Machine-learning estimates, not calculations

Within ML-estimated hybrid DFT (HSE06), the P–C complex (P_Hf–C_O) in monoclinic HfO2 (remark: shallow levels aren't counted) is found to have a (+5/+7) transition level above the valence band of 1.37 eV.